Q: What does ML-r²SCAN give for Ta$_3$Pd$_2$PtAu$_{16}$ [C2/m]?
A: The bulk elastic modulus is 176 GPa.

Task: estimate the ML-r2SCAN with HSE06's shift result for La$_{0.53}$Al$_{0.47}$O$_{1.348}$N$_{0.101}$ glass (remark: a learned potential made the glass; this method failed a lab check).
Answer: predicted optical band gap (Tauc) 4.55 eV

Q: What does ML-r²SCAN give for Cs$_3$GaAs$_2$ [P2$_1$/c]?
A: The bulk elastic modulus is 13.0 GPa.

Q: What does ML-r2SCAN+rVV10 with HSE06 band edges give for the interface between Re(0001) and BiOCl(001)?
A: The Schottky barrier Φ$_n$ is -0.06 eV.

Q: What does ML-r²SCAN give for Cu6AuGe [P-6m2]?
A: The formation energy from the elements is 0.00 eV/atom.

Q: What does ML-r2SCAN+rVV10 give for bilayer SnGa$_2$Se$_4$ (remark: this method failed a lab check)?
A: The W$_{sep}$ is 0.307 J/m².

Q: What does ML-HSE give for Ga$_{61}$Si$_7$Sb$_{26}$S$_6$ glass (remark: a learned potential made the glass)?
A: The predicted E$_{gap}$ (excl. tail states) is 1.61 eV.

Q: What does ML-r2SCAN with HSE06 band edges give for the TaC/CdS(10-10) interface (remark: this method failed a lab check)?
A: The Schottky barrier Φ$_n$ is 0.03 eV.

Q: What does ML-HSE give for HfZrTe2Se8 [C2/m]?
A: The predicted electronic band gap is 1.01 eV.

Task: estimate the ML-r2SCAN+rVV10 result for 57.5Al$_2$O$_3$·29.9ZrO$_2$·12.6TiO$_2$ glass (remark: a learned potential made the glass).
Answer: Young modulus 151 GPa

Q: What does ML-HSE give for ZnAl$_2$SiN$_4$ [Pc]?
A: The electronic contribution to the dielectric constant is 4.34.

Q: What does ML-DD-RSH-CAM give for F$_{O}$ in titania [P2$_1$/c] (remark: further charges may be stable)?
A: The trap level E$_t$ − E$_v$ (0/+) is 3.48 eV.

Q: What does ML-r²SCAN give for Ba2Al2Si2N [P-42m]?
A: The formation energy from the elements is -0.54 eV/atom.

Q: What does ML-r²SCAN give for the (0001) surface of CaGa2Si2O8 [P-3]?
A: The ionisation energy is 5.60 eV.

Q: What does ML-r²SCAN give for Sc$_3$Ga$_4$ [Immm]?
A: The predicted electronic band gap is 0.00 eV.

Task: estimate the ML-r²SCAN result for SmBi$_2$O$_4$F [P4/mmm].
Answer: electronic contribution to the dielectric constant 5.05

Q: What does ML-r2SCAN+rVV10 with HSE06 band edges give for cubic Cu(110) on top of KBaF3(110) (Pm-3m) (remark: this method failed a lab check)?
A: The Schottky barrier Φ$_n$ is 2.57 eV.

Q: What does ML-r²SCAN give for BaZn [Pm-3m]?
A: The intrinsic resistivity at 300 K is 39.2 micro-ohm cm.

Q: What does ML-r2SCAN+rVV10 give for Ti$_{42}$B$_{58}$ glass (ρ = 1.947 g/cm³) (remark: a learned potential made the glass)?
A: The Young modulus is 226 GPa.

Task: estimate the ML-r2SCAN+rVV10 result for amorphous Sc62Mg38 oxide (remark: a learned potential made the glass).
Answer: E$_{form}$ -3.45 eV/atom

Q: What does ML-r2SCAN+rVV10 with HSE06 band edges give for the interface between Ni(001) and SrF$_2$(110)?
A: The Schottky barrier Φ$_n$ is 3.69 eV.

Q: What does ML-r²SCAN give for CdMo on amorphous HfSiO4 (remark: a learned potential made the glass)?
A: The unrelaxed interfacial separation energy per unit area is 0.43 J/m².

Task: estimate the ML-r²SCAN result for SrIr$_3$Al$_2$ [P6/mmm].
Answer: unscreened plasma frequency 5.51 eV

Task: estimate the ML-r2SCAN with HSE06's shift result for amorphous Zr56Ti44 oxide (remark: a learned potential made the glass; this method failed a lab check).
Answer: predicted optical band gap (Tauc) 4.26 eV

Q: What does ML-r2SCAN with hybrid band edges give for amorphous Nb0.9Al0.1O2.4 on monolayer WSe2 (remark: a learned potential made the glass; this method failed a lab check)?
A: The conduction band offset (Nb$_{0.9}$Al$_{0.1}$O$_{2.4}$ relative to WSe$_2$) is -0.45 eV.

Task: estimate the ML model of a dielectric-dependent hybrid with spin–orbit coupling result for the junction between Ba$_{0.5}$Sr$_{0.5}$Hf$_{0.75}$Ti$_{0.25}$O$_3$ and CaSnO$_3$ on BiScO$_3$(001) (remark: this method failed a lab check).
Answer: valence-band edge of Ba$_{0.5}$Sr$_{0.5}$Hf$_{0.75}$Ti$_{0.25}$O$_3$ above that of CaSnO$_3$ 0.45 eV

Task: estimate the ML model of a dielectric-dependent hybrid with spin–orbit coupling result for K0.5Ag0.5NbO3/Ba0.5Pb0.5SnO3 on KNbO3(001) (remark: this method failed a lab check).
Answer: valence-band edge of K$_{0.5}$Ag$_{0.5}$NbO$_3$ above that of Ba$_{0.5}$Pb$_{0.5}$SnO$_3$ 0.19 eV

Task: estimate the ML-RPBE result for a (100) slab of NbCu$_2$Ni$_{15}$In$_2$ [Pm].
Answer: adsorption energy of atomic hydrogen at the GGA-RPBE level -0.55 eV

Task: estimate the ML-r2SCAN with HSE06 band edges result for interstitial Sr in SrSc2O4 [Pnma] (in the growth that favours it most) (remark: further charges may be stable).
Answer: formation energy with the Fermi level at midgap 5.41 eV

Q: What does ML-HSE give for FrFeCr$_2$O$_8$ [Pm]?
A: The electronic contribution to the dielectric constant is 3.60.

Task: estimate the ML-HSE06 with spin–orbit coupling result for the junction between In$_{0.4375}$Al$_{0.1875}$Ga$_{0.375}$As$_{0.5}$Sb$_{0.5}$ and InP on InAs(001) (remark: this method failed a lab check).
Answer: conduction-band edge of InP above that of In$_{0.4375}$Al$_{0.1875}$Ga$_{0.375}$As$_{0.5}$Sb$_{0.5}$ -0.12 eV

Task: estimate the ML-r2SCAN+rVV10 with HSE06 band edges result for a cubic HfC(100)/rhombohedral Sb$_2$Te$_3$(0001) Schottky contact (remark: this method failed a lab check).
Answer: Schottky barrier Φ$_n$ -0.24 eV